Predictions of a model fitted to DFT (not first-principles results):

Calculations on Al2 La5 Ru1 in Pbam with ML-r2SCAN yield a max. plasma freq. of 2.5 eV.